According to ML-r²SCAN+rVV10, monolayer PtTe₂/CoSi₂(110) has a unrelaxed work of separation of 1.15 J/m². At the ML-r²SCAN+rVV10 level, monolayer WSe2 on RuAl(110) shows a unrelaxed work of separation of 1.15 J/m². According to ML-r²SCAN+rVV10, monolayer MoTe₂/Ti₂CCl₂ has a unrelaxed work of separation of 0.27 J/m². According to ML-r²SCAN+rVV10, monolayer Bi2Te3 on Ag(100) has a unrelaxed work of separation of 0.82 J/m². According to ML-r²SCAN+rVV10, monolayer MoS2 on NbS2 has a unrelaxed work of separation of 0.32 J/m². According to ML-r²SCAN+rVV10, monolayer ZrS₃/Ru(101̄0) has a unrelaxed work of separation of 4.43 J/m². According to ML-r²SCAN+rVV10, monolayer WS₂/Ru(0001) has a unrelaxed work of separation of 1.48 J/m². At the ML-r²SCAN+rVV10 level, monolayer α-In₂Se₃ (tetrahedral In down)/Ru(112̄0) shows a unrelaxed work of separation of 4.91 J/m². According to ML-r²SCAN+rVV10, monolayer GeS/Zr(0001) has a unrelaxed work of separation of 5.23 J/m². According to ML-r²SCAN+rVV10, monolayer ZrS2 on VN(100) has a unrelaxed work of separation of 0.86 J/m². According to ML-r²SCAN+rVV10, monolayer HfSe₂/Pt(111) has a unrelaxed work of separation of 1.07 J/m². At the ML-r²SCAN+rVV10 level, monolayer PtS₂/V(110) shows a unrelaxed work of separation of 5.02 J/m². According to ML-r²SCAN+rVV10, monolayer WSe₂/Cu(111) has a unrelaxed work of separation of 0.78 J/m². According to ML-r²SCAN+rVV10, monolayer ZrS3 on Y(0001) has a unrelaxed work of separation of 5.94 J/m². According to ML-r²SCAN+rVV10, monolayer MoS₂/Cu(110) has a unrelaxed work of separation of 1.13 J/m². At the ML-r²SCAN+rVV10 level, monolayer SnO/Ti₃C₂Cl₂ shows a unrelaxed work of separation of 0.19 J/m².